Machine-learning estimates for possibly hypothetical materials

amorphous Ge93Y5Sc2 oxynitride with 38% N by an ML model of a learned potential -> density 4.01 g/cm³
amorphous Ge82Al18 oxide by an ML model of a learned potential -> density 3.13 g/cm³
amorphous gallium-arsenic-antimony-tellurium (7 at.% Ga, 18 at.% As, 16 at.% Sb and 59 at.% Te) by an ML model of a learned potential -> density 5.66 g/cm³
amorphous Ta/Al-doped SiO2 (20 cation % Ta and 2 cation % Al) by an ML model of a learned potential -> density 3.15 g/cm³
amorphous germanium-tellurium-selenium (12 at.% Ge, 62 at.% Te and 26 at.% Se) by an ML model of a learned potential -> density 5.16 g/cm³
amorphous Si76Al20Y4 oxide by an ML model of a learned potential -> density 2.37 g/cm³
amorphous Ga30Sb10Si16Te35Se9 by an ML model of a learned potential -> density 4.82 g/cm³
amorphous germanium-antimony-selenium-sulfur (12 at.% Ge, 3 at.% Sb, 80 at.% Se and 5 at.% S) by an ML model of a learned potential -> density 4.02 g/cm³